## amorphous Si62La38 oxide
ML-r2SCAN results
remark: a learned potential made the glass
form. energy: -3.25 eV atom⁻¹

## amorphous Ge35Si18Sb7As25S15
ML-r2SCAN+D3 results
remark: a learned potential made the glass
form. energy: -0.05 eV atom⁻¹